1. non-crystalline Sn–Te (7 at.% Sn and 93 at.% Te): ML-r2SCAN+rVV10 (remark: a learned potential made the glass) density 5.9 g/cm³
2. amorphous Zn24Sb29In15Se32: ML-r2SCAN+rVV10 (remark: a learned potential made the glass) density 5.7 g/cm³
3. non-crystalline Hf0.44Y0.31Zr0.18Ta0.07Ox: ML-r2SCAN+rVV10 (remark: a learned potential made the glass) density 7.4 g/cm³
4. non-crystalline barium calcium oxide (Ca/(Ba+Ca) = 0.13): ML-r2SCAN+rVV10 (remark: a learned potential made the glass) density 5.3 g/cm³
5. non-crystalline Al0.53B0.21Mg0.16Ti0.1Ox: ML-r2SCAN+rVV10 (remark: a learned potential made the glass) density 3.0 g/cm³
6. amorphous Al89La11 oxynitride with 49% N: ML-r2SCAN+rVV10 (remark: a learned potential made the glass) density 3.6 g/cm³
7. non-crystalline Al–Sb–Se (13 at.% Al, 3 at.% Sb and 84 at.% Se): ML-r2SCAN+rVV10 (remark: a learned potential made the glass) density 4.2 g/cm³
8. non-crystalline Zr0.47La0.36Pb0.1Si0.07Ox: ML-r2SCAN+rVV10 (remark: a learned potential made the glass) density 5.9 g/cm³
9. amorphous Ti74Ni8P18: ML-r²SCAN (remark: a learned potential made the glass) density 4.9 g/cm³
10. a-Co–Ni–B (69 at.% Co, 21 at.% Ni and 10 at.% B): ML-r²SCAN (remark: a learned potential made the glass) density 8.7 g/cm³
11. non-crystalline Al-Si-Hf-O-N (cation ratio Al:Si:Hf = 71:22:7, N/(N+O) = 0.31): ML-r2SCAN+rVV10 (remark: a learned potential made the glass) density 3.6 g/cm³
12. a-Ni–Al–K (56 at.% Ni, 24 at.% Al and 20 at.% K): ML-r²SCAN (remark: a learned potential made the glass) density 4.5 g/cm³